Estimates from a network trained on simulations for real and hypothetical materials:

With ML-r²SCAN+rVV10 shifted to the HSE06 gap, we obtain for C18H18S2 in P-1 an onset of direct absorption at 10 per μm of 3.54 eV.